tetragonal Ta2Ni3 (I4/mmm)
functional: ML-r2SCAN
unscreened plasma frequency: 3.96 eV

tetragonal NbSn2O2(0 0 1) slab (I4/mmm)
functional: ML-r²SCAN+rVV10
vacuum work function: 4.29 eV